orthorhombic Ag3MgBa4 (No. 25) by ML-DFT-r2SCAN => Drude plasma frequency 2.7 eV
orthorhombic ZnCaS2 (No. 33), V_S defect by ML-DFT-HSE06 (remark: further charges may be stable) => (+1/0) thermodynamic transition level above the valence band edge 2.1 eV
cubic IrGa2Br6 (No. 225) by ML-r2SCAN+U => E_form -0.6 eV per atom
cubic Hf2PbO5 (No. 205) by ML-DFT-r2SCAN => mean κ_lat at 300 K with no phonon–isotope scattering (r2SCAN phonon BTE) 1.7 W/(m·K)